cadmium germanium diarsenide (CdGeAs₂) (I-42d), Cd vacancy migration, ion charge: 2, path: the easiest; ML-r2SCAN on a learned potential's paths; migration energy ΔE_m: 1.10 eV
Pd₄O₂BrCl₃ (Imm2); ML-r2SCAN and HSE06; static dielectric constant: 7.1
Zr₆Ta₄Bi₅Pd₂Pt₃ (R3); ML-PBEsol; modulus of elasticity in shear: 53 GPa
Al0.8125Ga0.1875N/Al0.75Ga0.25As on Al0.0625Ga0.9375N(0001); ML-HSE06 + SOC (remark: this method failed a lab check); ΔE_c (Al₀.₇₅Ga₀.₂₅As relative to Al₀.₈₁₂₅Ga₀.₁₈₇₅N): -0.60 eV
amorphous In50Zn34Bi16 oxide; ML-r2SCAN+rVV10 (remark: a learned potential made the glass); E-modulus: 86 GPa
W(110) on GaPO4(01−12) (berlinite structure); ML-r2SCAN+rVV10 with HSE06 band edges; E_c − E_F at the interface: 2.50 eV
amorphous Ge30P7Se43S20; ML-r2SCAN+rVV10 (remark: a learned potential made the glass); density: 3.69 g cm⁻³
Na₂La₂Si₃O₁₀ (I4/mmm); ML-r2SCAN; ε_inf: 3.01
nickel orthotitanate (Ni₂TiO₄) (Pnma), pair of Ti_Ni and Ni_Ti antisite defects, charge: 0; ML-r2SCAN; E_f (close antisite pair): 1.35 eV
barium calcium palladium oxide (BaCaPdO₃) (C2/m); ML-r2SCAN; electron effective mass m*: 0.48 m_e
Rb₂Ba(H₂P₂O₇)₂·2H₂O (P-1); ML-r2SCAN; ε_inf: 2.30
Ti4ON3 (Pm-3m); ML-r2SCAN; modulus of elasticity in shear: 175 GPa
La₂IrPdSn₄ intermetallic (Imm2); ML-r2SCAN; plasma energy ħω_p: 3.25 eV
Sc7Mn8SbTe8O48 (P-1); ML-r2SCAN+U; estimated electronic band gap: 1.37 eV
sodium aluminum hydride (NaAlH₃) (P2₁/c); ML-HSE06; estimated electronic band gap: 3.78 eV
glassy Ti₀.₅₁Si₀.₃Sc₀.₁₃Al₀.₀₆Ox; ML-HSE06 (remark: a learned potential made the glass); estimated gap with tail states: 4.28 eV
InAs/In0.1875Al0.5Ga0.3125P0.1875Sb0.8125 on AlAs0.25Sb0.75(001); ML-HSE06 + SOC (remark: this method failed a lab check); ΔE_v (InAs relative to In₀.₁₈₇₅Al₀.₅Ga₀.₃₁₂₅P₀.₁₈₇₅Sb₀.₈₁₂₅): -0.32 eV
scandium platinum phosphide (Sc₂PtP) (Cmcm); ML-r2SCAN; bulk elastic modulus: 119 GPa
Sr₂PtTeO₆ (P2₁/c), neutral V_Sr, Sr-rich; ML-r2SCAN+U; E_form: 7.84 eV
potassium cadmium tin oxide (K₂Cd₂Sn₂O₇) (P-31m); ML-r2SCAN; hole effective mass m_h*: 3.4 m_e
CaY8In2SnPd31 (P4/mmm); ML-r2SCAN; plasma energy ħω_p: 3.45 eV
ReB₂/BAs(001) interface; ML-r2SCAN; interface energy per unit area: 2.70 J m-2
Pd₃Sr deposited on amorphous HfO₂; ML-r2SCAN (remark: a learned potential made the glass; this method failed a lab check); effective work function: 4.01 eV
Mg₃In₂Ni₄W₆O₂₉ (P1); ML-r2SCAN+U; bulk elastic modulus: 128 GPa